| Crystal | Symmetry | Method | Debye temperature θ_D [K] |
|---|---|---|---|
| Hf3Ti3MnCrC4 | I4mm, tetragonal | ML-r²SCAN | 537 |
| BaMg2Pd3 | P-3m1, trigonal | ML-r²SCAN | 212 |
| Ba15Mg12Ga4Ni | P-31m, trigonal | ML-r²SCAN | 175 |
| CaLi6VO8 | P-4, tetragonal | ML-r2SCAN+U | 567 |
| SrFeRuP2 | I-4m2, tetragonal | ML-r²SCAN | 358 |
| YFePtGa | P6_3mc, hexagonal | ML-r²SCAN | 277 |
| Zr2Ir6B | Fm-3m, cubic | ML-r²SCAN | 404 |
| YHfSi | P4/nmm, tetragonal | ML-r²SCAN | 318 |
| SrCa5Zn18Ir4Pt2 | P-3m1, trigonal | ML-r²SCAN | 246 |
| NbCoIrZn | I-4m2, tetragonal | ML-r²SCAN | 365 |
| MgCu24Al7 | Imm2, orthorhombic | ML-r²SCAN | 383 |
| TbSc16Ga10Au2 | P-31m, trigonal | ML-r²SCAN | 339 |
| MnIn2Se2S2 | Cm, monoclinic | ML-r²SCAN | 211 |
| CaScPd2Y2 | P-3m1, trigonal | ML-r²SCAN | 208 |
| CeNi4B | P6/mmm, hexagonal | ML-r²SCAN | 431 |
| Be4GeTe5 | P3m1 | ML-r2SCAN+rVV10 | 301 |
| CoPO | Pbca, orthorhombic | ML-r²SCAN | 651 |
| LaPd4Al8 | I4/mmm, tetragonal | ML-r²SCAN | 456 |
| Sr2LaY3Bi12Au6 | F222, orthorhombic | ML-r2SCAN+rVV10 | 163 |
| Sr3Zn4Cr2C14 | Pmm2 | ML-r²SCAN | 529 |
| SrYIn4O8 | R3m, rhombohedral | ML-r²SCAN | 320 |
| Al3SeS2F3 | P-6m2, hexagonal | ML-r²SCAN | 402 |
| Rh5B6 | Fm-3, cubic | ML-r²SCAN | 509 |
| Pr10Gd3Si7Ge2W3 | Cmmm, orthorhombic | ML-r²SCAN | 280 |
| La2Pd4ZnBa3 | P-4m2, tetragonal | ML-r²SCAN | 145 |
| Hf2CoGa | P2/m, monoclinic | ML-r²SCAN | 299 |
| MnCl2·2H2O | C2/m, monoclinic | ML-r2SCAN+U | 309 |
| Pt3ZnPd2 | P4/mmm, tetragonal | ML-r²SCAN | 274 |
| Zr3PdS8 | R-3m, rhombohedral | ML-r2SCAN+rVV10 | 249 |
| La20Hf2Ge7Sb7Pd2 | I-42d, tetragonal | ML-r²SCAN | 224 |
| Nb6In2N | P-3m1 | ML-r²SCAN | 328 |
| TaCoPdZn | Pmmm | ML-r²SCAN | 331 |